Approximate values from a learned model for known or invented materials.

ML-DFT-r2SCAN gives CaSi$_{2}$ in contact with AlGaAs$_{2}$(110) an interface energy of -0.3 J/m².
ML-DFT-r2SCAN predicts that Ag in contact with 4H-SiC(000-1) has an interface energy of 2.1 J/m².
ML-DFT-r2SCAN predicts that NbIr$_{3}$ in contact with ZnTe(001) has an interface energy of 1.5 J/m².
ML-DFT-r2SCAN predicts that Mg in contact with GaAs(110) has an interface energy of -0.2 J/m².
ML-DFT-r2SCAN gives MgRh in contact with InP(110) an interface energy of -0.2 J/m².
ML-DFT-r2SCAN predicts that PdZn in contact with diamond(111) has an interface energy of 4.2 J/m².
ML-DFT-r2SCAN predicts that MgIn in contact with GaP(001) has an interface energy of 0.4 J/m².
ML-DFT-r2SCAN gives ScAg$_{4}$ in contact with AlGaN$_{2}$(10-10) an interface energy of 0.2 J/m².